Surrogate-model predictions

- Pd₂B (101) on top of ZnGeP₂ (100): surrogate r2SCAN+rVV10 (remark: this method failed a lab check: work of separation) work of separation 2.13 J/m²
- P63mc CdBr2(0001) on F-43m GaP(111)B: surrogate r2SCAN+rVV10 work of separation 0.27 J/m²
- NiAl(110) on ZnTiO3(0001) (ilmenite structure): surrogate r2SCAN+rVV10 (remark: this method failed a lab check: a work of adhesion's change between two substrates) work of separation 1.21 J/m²
- ScNiBi (110) on top of Zn₂V₂O₇ (021): surrogate r2SCAN+rVV10 work of separation 1.96 J/m²
- Pm-3n Nb3Ge(111) on P-3m1 SrMg2Sb2(0001): surrogate r2SCAN+rVV10 (remark: this method failed a lab check: work of separation) work of separation 1.85 J/m²
- P63/mmc Ti2GaN(0001) on Fm-3m SrF2(111): surrogate r2SCAN+rVV10 (remark: this method failed a lab check: work of separation) work of separation 0.64 J/m²
- RuB₂ (001) on top of TaIr₃ (111): surrogate r2SCAN+rVV10 work of separation 4.43 J/m²
- δ-NbN (100) on top of Bi₂Ru₂O₇ (100): surrogate r2SCAN+rVV10 work of separation 2.62 J/m²
- RhSi (100) on top of Mo₅Si₃ (100): surrogate r2SCAN+rVV10 work of separation 4.12 J/m²
- Pmmn CrSBr(001) on Fm-3m SrTe(100): surrogate r2SCAN+rVV10 work of separation 0.27 J/m²
- SrMg (100) on top of YSF (0001): surrogate r2SCAN+rVV10 (remark: this method failed a lab check: work of separation) work of separation 1.25 J/m²
- P42/nmc HfO2(100) on Cmcm YBO3(100): surrogate r2SCAN+rVV10 work of separation 1.81 J/m²
- MnBi (10-10) on top of VB₂ (10-11): surrogate r2SCAN+rVV10 work of separation 1.64 J/m²
- rhombohedral Al₂O₃ (01-12) on top of cubic ZrO₂ (110): surrogate r2SCAN+rVV10 work of separation 1.96 J/m²
- Cu₃Au (111) on top of PbI₂ (0001) [4H polytype]: surrogate r2SCAN+rVV10 (remark: this method failed a lab check: work of separation) work of separation 0.43 J/m²
- ZrMo₂ (100) on top of YPt₃ (100): surrogate r2SCAN+rVV10 work of separation 5.31 J/m²
- SrSnO₃ (001) on top of CoCr₂O₄ (110): surrogate r2SCAN+rVV10 work of separation 2.95 J/m²
- Ta₂C (01-11) on top of Bi₂O₃ (010): surrogate r2SCAN+rVV10 (remark: this method failed a lab check: work of separation) work of separation 1.56 J/m²
- V₃B₂ (100) on top of Li₂PdO₂ (001): surrogate r2SCAN+rVV10 (remark: this method failed a lab check: work of separation) work of separation 3.16 J/m²
- Mo₃Ge (111) on top of LaH₂ (111): surrogate r2SCAN+rVV10 work of separation 2.73 J/m²
- LaPb₃ (100) on top of Na₂Te (110): surrogate r2SCAN+rVV10 (remark: this method failed a lab check: work of separation) work of separation 0.71 J/m²
- MnSb (10-10) on top of CuMnAs (001): surrogate r2SCAN+rVV10 work of separation 2.11 J/m²
- SnSe (111) [Cmcm] on top of ZnTe (110): surrogate r2SCAN+rVV10 work of separation 0.37 J/m²
- RuGa₂ (001) on top of GaAs (110): surrogate r2SCAN+rVV10 work of separation 1.45 J/m²
- CsBr (100) on top of PbClF (001): surrogate r2SCAN+rVV10 work of separation 0.27 J/m²
- Pmmn CuTe(001) on I4/mcm Cr5B3(112): surrogate r2SCAN+rVV10 work of separation 2.28 J/m²
- Na (110)/Si₂N₂O (010) (sinoite structure) interface: surrogate r2SCAN+rVV10 (remark: this method failed its lab check) work of separation 1.41 J/m²
- Li₂CN₂ (100) on top of SrZrN₂ (10-14): surrogate r2SCAN+rVV10 work of separation 0.67 J/m²
- Ta₂Te₃ (20-1) on top of ferroelectric orthorhombic ZrO₂ (100): surrogate r2SCAN+rVV10 (remark: this method failed a lab check: work of separation) work of separation 0.31 J/m²
- Pd₁₆S₇ (110) on top of NaI (110): surrogate r2SCAN+rVV10 (remark: this method failed a lab check: work of separation) work of separation 0.86 J/m²
- CrO₂ (101) on top of LaMg₃ (111): surrogate r2SCAN+rVV10 work of separation 4.01 J/m²
- Re (0001) on top of NdHg (100): surrogate r2SCAN+rVV10 work of separation 3.18 J/m²